Estimates, from a fitted model

Columns: ML-estimated bulk modulus K [GPa]; ML-estimated Debye temperature [K]; ML-estimated heat of formation [eV atom⁻¹]; ML-estimated shear modulus [GPa]; ML-estimated thermal conductivity [W/m·K]
K2Cu(SiO3)2 | 59, 415, -2.5, 27, 3.21
H5PdO3 | 29.9, 318, -0.9, 14, 2.79
AgCoS2 | 86, 272, -0.39, 30, 3.50
TbH3 | 85, 430, -0.63, 53, 6.2
Li2EuGe | 33.5, 274, -0.57, 25, 2.10
Ag0.7Br0.3Y [#221] | 63, 229, -0.65, 27, 16.1
ZnP12Pd4 | 119, 401, -0.38, 55, 6.5
LaNi4P12 | 135, 540, -0.53, 90, 7.9
KIn5Se8 | 25.2, 168, -0.76, 13, 1.03
Hf3P4 | 135, 351, -1.2, 74, 5.2
Co2Se | 105, 291, -0.17, 37, 3.84
Co5Te4Br2O12 | 45.8, 271, -1.2, 25, 1.93
Te0.873Se0.097O2 | 52, 245, -1.1, 22, 1.45
NaBiSi3S8 | 28.1, 246, -0.78, 15, 0.81
Tm2Si4CN6 | 168, 653, -1.4, 120, 7.3
Cd3Fe4S9 | 59, 258, -0.61, 22, 3.25